Estimated by a model fitted to DFT

Ga2AsP (100) [zincblende (110)] with a MnAs (10-10) overlayer by ML-estimated r2SCAN+rVV10 (remark: this method failed a lab check: work of separation) → work per unit area to separate the interface into two free surfaces 1.53 J/m²
P-3m1 Sc2C(0001) on P-3m1 Ba5Ta4O15(0001) by ML-estimated r2SCAN+rVV10 (remark: this method failed a lab check: work of separation) → work per unit area to separate the interface into two free surfaces 1.45 J/m²